Estimated by a model fitted to DFT

## Al2O3 (space group C2/m), Mn migration by the interstitial mechanism, θ-phase, charge +3
ML-estimated r2SCAN results
hopping barrier for long-range diffusion: 0.94 eV

## anatase titanium(IV) oxide, vanadium diffusing interstitially, charge state +3
ML-predicted HSE results
migration barrier: 1.15 eV